Learned estimates of DFT results for real and hypothetical materials (not calculations)

At the ML-HSE06, of the electrons alone, at long wavelengths level, potassium dihydrogen orthovanadate (space group Fdd2) shows a Δn of 0.089.
At the ML-HSE06 hybrid DFT level, Ga3Na4RbH16N10 (space group C2/c) shows a Δn of 0.032.
At the ML-HSE06 hybrid DFT level, Ag2SrGeTe2S2 (space group Pm) shows a Δn of 0.311.
According to ML-HSE06 hybrid DFT, AgAuO2 (space group Cmcm) has a Δn of 0.564.
At the ML-r2SCAN and r2SCAN+rVV10 level, Sr2SiP2S7 (space group P63mc) shows a Δn of 0.103.
According to ML-r2SCAN+U and HSE06, V2In4O9 (space group P-3c1) has a Δn of 0.070.
At the ML-r2SCAN and r2SCAN+rVV10 level, MgSc4ZnCd2S10 (space group I-4) shows a Δn of 0.023.
According to ML-HSE06 hybrid DFT, Zn4Te2SeS (space group I-42m) has a Δn of 0.009.
At the ML-r2SCAN meta-GGA level, VMgSr2S5 (space group P-1) shows a Δn of 0.216.
At the ML-r2SCAN meta-GGA level, Ag5PO4Se (space group Fmm2) shows a Δn of 0.111.
At the ML-HSE06 hybrid DFT level, DyNa3F6 (space group P2_1/c) shows a Δn of 0.008.
According to ML-r2SCANh, of the electrons alone, at long wavelengths, BiTe2 (space group C2/c) has a Δn of 1.223.
According to ML-r2SCAN+U and HSE06, W2CrLiO8 (space group P2/c) has a Δn of 0.170.
At the ML-r2SCAN and HSE06 level, GaMgAgF6 (space group C2/c) shows a Δn of 0.016.
At the ML-HSE06 hybrid DFT level, TiV2MoO10 (space group P4) shows a Δn of 0.287.
According to ML-HSE06 hybrid DFT, TiSrGe2O7 (space group C2) has a Δn of 0.071.
At the ML-HSE06 hybrid DFT level, Ag5VO4Te (space group P4/nmm) shows a Δn of 0.078.
At the ML-HSE06 hybrid DFT level, Ta2Bi4O11 (space group Cm) shows a Δn of 0.075.
At the ML-r2SCANh, of the electrons alone, at long wavelengths level, Ca5Nb2O10 (space group Cmc21) shows a Δn of 0.038.
At the ML-r2SCAN meta-GGA level, Ga3PTe3 (space group Cc) shows a Δn of 0.092.
According to ML-r2SCAN and r2SCAN+rVV10, Y5As3P2Se15S5 (space group P-1) has a Δn of 0.257.
At the ML-r2SCAN, of the electrons alone, at long wavelengths level, Nb3Ta2Tl5O10F10 (space group I4/m) shows a Δn of 0.150.
According to ML-HSE06 hybrid DFT, FeNaAsO4 (space group Pnma) has a Δn of 0.036.
According to ML-r2SCAN meta-GGA, AgAsO4 (space group C2/c) has a Δn of 0.474.